Estimates, from a fitted model

Room-temperature ML-estimated thermal conductivity of Gd₂Ir: 160 W/(m K)

Room-temperature ML-estimated thermal conductivity of Tm₂O₂CN₀.₈H₁.₂: 2.3 W/(m K)